Machine-learning estimates, not calculations

| compound | case | method | result |
|---|---|---|---|
| ferroelectric orthorhombic hafnium oxide | C<sub>Hf</sub>–Nb<sub>Hf</sub> complex | ML-predicted HSE06 hybrid DFT | binding energy (positive if they attract) (C_Hf(+3) + Nb_Hf(+1) + h⁺ → C_Hf–Nb_Hf(+5)) 0.08 eV |
| zinc blende gallium arsenide | Al<sub>Ga</sub>–Zn<sub>Ga</sub> complex | ML-HSE06 hybrid DFT | binding energy (positive if they attract) (between neutral defects) 0 eV |